Estimates, from a fitted model

For each compound: ML-estimated bandgap [eV]; ML-estimated shear modulus μ [GPa]
N₀.₇P₀.₃, 3.88, 75
ZnInSiP₃, 2.03, 44.2
La(InO2)3, 3.24, 60
AgAl₀.₁₅Ga₀.₈₅O₂ (Pna2₁), 2.30, 24.0
Cu₃Se₃SO, 0.95, 16.8
NdDy3S6, 2.31, 36.8
HfP₁.₈₅As₀.₁₅O₆H₂, 5.55, 21.7
Mg0.15Zn0.85Se (F-43m), 2.84, 25.9
TiTlCu₃S₄, 1.80, 22.4
F0.87S0.13, 9.39, 3.11
GeCuTeO, 0.97, 17.3
Cs₂Hg₃(SnO₄)₂, 2.82, 18.5
Ca₁₀Ge₁₆(As₂O₁₇)₃, 4.65, 37.6
Li₀.₈Na₀.₂VO₃, 2.90, 25.5
MnS₃Cl, 2.23, 13.2
Tl₂MnS₂, 1.48, 13.2
GaAs₀.₁₅P₀.₈₅, 2.12, 54
Eu₀.₈Gd₀.₂Fe₄S₃O₁₂, 1.99, 34.0
RbSr₀.₉₂Ca₀.₀₈B₃H₁₂ (Pna2₁), 6.70, 9.3
F2H5As3N4SeCl4, 3.15, 6.4
Bi₀.₄₆Sb₁.₅₄O₂.₉S₀.₁, 2.77, 24.7
AgCoO0.5145Se1.5435, 0.60, 22.5
Ge8H8Br2O2.85N0.15, 2.62, 10.7
Cd2CN2I2, 3.16, 10.5